Output of a DFT surrogate for materials that may not exist (not first-principles results).

ML-r2SCAN+rVV10 gives TlCu(SO3)(OH) (P6_3/m) a conduction-band effective mass of 10 m₀.